Machine-learning estimates, not calculations

ML-estimated r2SCAN+rVV10 run on hexagonal scandium monotelluride (10-10)/tetragonal dinickel boride (101) stack finished: work of interfacial separation = 1.64 J/m2